Estimated by a model fitted to DFT

According to ML-estimated r2SCAN+rVV10, Pm-3m HfRu(110) on P-3m1 MgBr2(0001) (remark: this method failed a lab check: work of separation) has a work of separation per unit area of 0.3 J m-2.